Within ML-r2SCAN+rVV10, Th2TeSe3 [Pmn21] is found to have a predicted band-gap energy of 0.55 eV.